1. In<sub>0.1875</sub>Al<sub>0.0625</sub>Ga<sub>0.75</sub>As/In<sub>0.25</sub>Al<sub>0.0625</sub>Ga<sub>0.6875</sub>As interface, (001) orientation, at the in-plane lattice constant of In<sub>0.5</sub>Al<sub>0.5</sub>As: ML-HSE06 with spin–orbit coupling (remark: this method failed a lab check) ΔE<sub>v</sub> (first layer relative to the second layer) 0.02 eV